Estimates, from a fitted model

Columns: ML-estimated bandgap [electron volts]; ML-estimated linear thermal expansivity [10⁻⁶ K⁻¹]; ML-estimated Debye temperature Θ_D [kelvins]; ML-estimated highest optical mode frequency [cm^-1]; ML-estimated volume per atom [Å³ per atom]
KSnIBr₂: 2.23 31 130 154 36.5
S₀.₂₅Se₀.₇₅: 1.97 30 154 344 26.6
Rb₃Te₁₁AsF₂: 0.98 28 137 284 34.5
GaS₂: 2.73 10 266 446 22.4
Ba₀.₈₅Ca₀.₁₅Ti₄N₆ (Cmcm): 1.37 9 579 814 12.24
Na₀.₂₃Ag₀.₇₇SnAsS₅ (Pbam): 1.88 16 217 391 23.1
Al1.73Fe0.27O3: 3.76 6.4 846 839 9.26
Si₀.₀₆₆₆W₀.₀₀₁₄Ge₀.₉₁₆Sn₀.₀₁₆: 0.69 6.5 356 380 22.6
Cs₂Ti₀.₈₂Sn₀.₁₈Br₆: 1.69 38 119 260 34.6
Li₂Cd₃S₄O₁₂: 4.97 16 299 1058 13.86
ReO₀.₇₅S₂.₂₅: 1.15 11 254 745 18.14
Ba₂CuGe₂Te₆O: 0.82 16 167 517 31.5
As₁.₉₆P₀.₀₄O₃: 3.94 35 247 877 15.97
Cs₂Nb₂MoO₉: 3.18 14 295 986 16.86
Hg₀.₈Cd₀.₂Br₂: 3.26 32 106 228 32.2
CuTi₀.₉₂Si₀.₀₈SnSe₄ (Fd-3m): 0.54 14 210 321 22.7